Surrogate-model predictions

ML-estimated r2SCAN run on SiC, +2 state of Sr_C + V_C complex, 3C finished: diffusion barrier = 5.31 eV